formula & space group & functional & valence-band spin-splitting coefficient α [eV Å] \\
\hline
Ca2Mg3CdBr12 & C2 & ML-r2SCAN + spin-orbit coupling & 0.096 \\
Y₃Th₃As₃PbO₇ & C2/m & ML-r2SCAN + spin-orbit coupling & 0.000 \\
Ba₂CdPoS₆ & Fm3̄m & ML-r2SCAN + spin-orbit coupling & 0.000 \\
RbAsH4 & P1 & ML-r2SCAN + spin-orbit coupling & 0.097 \\
K₂AgInBr₆ & P4̄2m & ML-r2SCAN + spin-orbit coupling & 0.083 \\
BiRhF₆ & R3̄ & ML-r2SCAN + spin-orbit coupling & 0.000 \\
Cs₂TeSe₄ & C2/m & ML-r2SCAN + spin-orbit coupling & 0.000 \\
S₁₃H₁₅NbPt₄ & P1̄ & ML-r2SCAN + spin-orbit coupling & 0.000 \\
GdBiS₃ & Pnma & ML-r2SCAN + spin-orbit coupling & 0.000 \\
C₁₆H₂₁AlClN & P1̄ & ML-r2SCAN + spin-orbit coupling & 0.000 \\
CsPbVSe₄ & P2₁/c & ML-r2SCAN + spin-orbit coupling & 0.000 \\
Ca₂InNbO₆ & Fm3̄m & ML-r2SCAN + spin-orbit coupling & 0.000 \\
BaPb4Cl10 & R-3m & ML-r2SCAN + spin-orbit coupling & 0.000 \\
Ca₄AsNO & I4mm & ML-r2SCAN + spin-orbit coupling & 0.089 \\
SrLiIn₅S₉ & P1 & ML-r2SCAN + spin-orbit coupling & 0.100 \\
Rb7Sr4Br14Cl & P4/n & ML-r2SCAN + spin-orbit coupling & 0.000 \\